C6H12MnN14W2 (space group P-1) was studied in ML-r2SCAN+U+rVV10, where its m_dh* equals 6.7 m0.
Na2Li2PaS4 (space group C2/m) was studied in ML-r2SCAN, where its m_dh* equals 24.1 m0.
Ag2Cu2NpS4 (space group C2/m) was studied in ML-r2SCAN, where its m_dh* equals 2.07 m0.
NaCuNb2Te4 (space group P-3m1) was studied in ML-r2SCAN, where its m_dh* equals 1.73 m0.
Within ML-r2SCAN, Rb14La2Y7Pu7O45 (space group Fm-3m) is found to have a m_dh* of 10.4 m0.
C10H21SeCuN3O (space group P-1) was studied in ML-r2SCAN+rVV10, where its m_dh* equals 11.8 m0.
Within ML-r2SCAN+U+rVV10, TlMgVCl6 (space group C2/c) is found to have a m_dh* of 3.12 m0.
Na2Cu2US4 (space group C2/m) was studied in ML-r2SCAN, where its m_dh* equals 4.4 m0.
NbAcO4 (space group Pna21) was studied in ML-r2SCAN, where its m_dh* equals 7.1 m0.
C10H15AuClOP (space group P-1) was studied in ML-r2SCAN+rVV10, where its m_dh* equals 7.6 m0.
Pr2O2S (space group P-3m1) was studied in ML-r2SCAN, where its m_dh* equals 2.90 m0.
Within ML-r2SCAN+rVV10, RbBrCl6 (space group C2/m) is found to have a m_dh* of 4.8 m0.
Er6H11N7O4 (space group P-1) was studied in ML-r2SCAN+rVV10, where its m_dh* equals 2.85 m0.
K11Na4Be4AlO13 (space group P-1) was studied in ML-r2SCAN, where its m_dh* equals 15.6 m0.
C19H16ClNO (space group P2_1) was studied in ML-r2SCAN+rVV10, where its m_dh* equals 9.0 m0.
Within ML-r2SCAN+rVV10, Gd7LuO16 (space group P-1) is found to have a m_dh* of 4.9 m0.
Within ML-r2SCAN+rVV10, MnAlBiS5 (space group R-3c) is found to have a m_dh* of 1.23 m0.
Within ML-r2SCAN+rVV10, B24H20BrClO6 (space group P21/m) is found to have a m_dh* of 8.1 m0.
CuCa2NiF8 (space group P-1) was studied in ML-r2SCAN+U, where its m_dh* equals 15.2 m0.
Within ML-r2SCAN+rVV10, KSiSe4 (space group C2/c) is found to have a m_dh* of 3.30 m0.
C2H3Ca2N3O5S (space group C2/c) was studied in ML-r2SCAN+rVV10, where its m_dh* equals 11.4 m0.
Cs3Hg2MnCl9 (space group R-3m) was studied in ML-r2SCAN+U+rVV10, where its m_dh* equals 2.38 m0.
Within ML-HSE06, In4S5 (space group P-3m1) is found to have a m_dh* of 1.84 m0.
Within ML-r2SCAN, ordered Rb0.5Li0.5LaMo2O8 (space group C2/c) is found to have a m_dh* of 7.6 m0.